Output of a DFT surrogate for possibly hypothetical materials:

Compound, Space group, Case, Functional, E_ad of N using r²SCAN [eV]
orthorhombic Nb-Be compound NbBe, "Cmcm, orthorhombic", (021) slab, ML-r2SCAN, -2.73